Crystal & Symmetry & System & Functional & Remark & Result \\
\hline
glassy ZrTaSe (atomic ratio Zr:Ta:Se = 57:38:5) & - & - & ML-DFT (r2SCAN) & a learned potential made the glass & per-atom formation energy 0.02 eV atom⁻¹ \\
LiCdBeGaO4 & Pc & - & ML-r2SCAN+U & - & predicted E_gap 2.82 eV \\
Tl(0001)/WS2 monolayer contact & - & - & ML-r2SCAN+rVV10 with HSE06 band edges & this method failed a lab check & Schottky barrier Φ_n 0.28 eV \\
I41/a CaZnF4(001) on Fm-3m ZrN(100) & - & - & ML-r2SCAN+rVV10 & this method failed a lab check & ideal work of separation 1.62 J m⁻² \\
Al7NiZr2 & I41md, No. 109 & - & ML-DFT (r2SCAN) & - & plasma frequency 3.09 eV \\
Zr5Cu2Ca & Immm, No. 71 & - & ML-DFT (r2SCAN) & - & modulus of rigidity 34.8 GPa \\
Ag2Ta2Y & C2, No. 5 & - & ML-DFT (r2SCAN) & - & plasma frequency 3.68 eV \\
Ti3CSbN & Immm, No. 71 & - & ML-DFT (r2SCAN) & - & predicted E_gap 0.00 eV \\
ordered Cd0.2Zn0.8Te & I4/mmm, No. 139 & migration of the Cd vacancy, ion charge: 2, path: the easiest & ML-r2SCAN+rVV10 on a learned potential's paths & - & migration energy 0.93 eV \\
Cu2CdGeS4(110) [Pmn21] on a BaI2(100) [Pnma] substrate & - & - & ML-r2SCAN+rVV10 with HSE06 band edges & - & E_v(film) - E_v(substrate) 1.13 eV \\
Ga2Ni6La3 & Im-3m, No. 229 & (1 1 0) face & ML-RPBE & - & DFT-RPBE OOH adsorption energy 1.71 eV \\
Pb2(BO3)Br & P321 & Se on Br's site & ML-hybrid DFT (HSE06) & further charges may be stable & (0/-) thermodynamic transition level above the valence band edge 1.34 eV \\
SnAgPt2 & P63/mmc, No. 194 & (10-13) face & ML-DFT (r2SCAN) & - & surface energy γ 1.16 J m⁻² \\
glassy Te23.6Zn10.5In3.4O62.6 & - & - & ML-DFT (r2SCAN) & a learned potential made the glass & static relative permittivity 17.6 \\
Fe2RbS3 & Cmcm, No. 63 & - & ML-r2SCAN+rVV10 & without LO-TO splitting & highest-frequency Γ mode without LO–TO splitting 413 cm-1 \\
BaPdTeO6 & P312 & temperature: 300 & ML-DFT (r2SCAN) & - & isotope-pure κ_ph at T = 300 K, averaged over directions (BTE, r2SCAN) 8.3 W m⁻¹ K⁻¹ \\
Bi2Ba6ON & Fm-3m, No. 225 & - & ML-hybrid DFT (HSE06) & - & predicted E_gap 0.00 eV \\
Cs2GeS3 & Cmce & - & ML-DFT (r2SCAN) & - & isotope-pure κ_ph at T = 300 K, averaged over directions (BTE, r2SCAN) 0.50 W m⁻¹ K⁻¹ \\
crystalline Pt3Hf on amorphous HfO2 & - & - & ML-DFT (r2SCAN) & a learned potential made the glass & work per unit area to separate the interface without relaxation 3.10 J m⁻² \\
Mo2TiC2 & R-3m, No. 166 & - & ML-DFT (r2SCAN) & - & ΔE_f -0.45 eV atom⁻¹ \\
ordered Mg0.5Zn0.5O & R3m, No. 160 & (11-20) face, from the bulk band edges & ML-hybrid DFT (HSE06) & - & IP 6.60 eV \\
PbDy3B & Pm-3m, No. 221 & - & ML-DFT (r2SCAN) & without LO-TO splitting & highest-frequency Γ mode without LO–TO splitting 399 cm-1 \\
Pt4Au3Sb & I4/mmm & - & ML-r2SCAN+rVV10 & - & predicted E_gap 0.00 eV \\
C & P63/mmc, No. 194 & dilute Fe impurity & ML-r2SCAN+rVV10 & - & enthalpy of solution from the pure element 5.31 eV \\
amorphous Sb31As18S39Sn12 & - & - & ML-DFT (r2SCAN) & a learned potential made the glass & static relative permittivity 27.9 \\
AlMg2AsN4 & I-4, No. 82 & - & ML-r2SCAN+rVV10 & - & predicted E_gap 3.56 eV \\
C17H18N2O2 & P-1 & - & ML-r2SCAN+rVV10 & - & isotope-pure κ_ph at T = 300 K, averaged over directions (BTE, r2SCAN) 1.66 W m⁻¹ K⁻¹ \\
Ca4GeSi & R-3m & - & ML-DFT (r2SCAN) & - & isotope-pure κ_ph at T = 300 K, averaged over directions (BTE, r2SCAN) 5.2 W m⁻¹ K⁻¹ \\
CrPdSe3 & P-1, No. 2 & - & ML-r2SCAN+rVV10 & - & K_0 49.3 GPa \\
Pu2LaTl3Te6 & C2/m, No. 12 & - & ML-r2SCAN+rVV10 & - & ΔE_f -1.15 eV atom⁻¹ \\
Ba3Co2Ir4 & P42/m & Ir migration by the vacancy mechanism, path: the easiest & ML-r2SCAN on a learned potential's paths & - & migration energy 2.02 eV \\
Ti-terminated orthorhombic perovskite-type CaTiO3(010) with a Ru(0001) overlayer & - & - & ML-r2SCAN+rVV10 with HSE06 band edges & - & Schottky barrier Φ_n 0.59 eV \\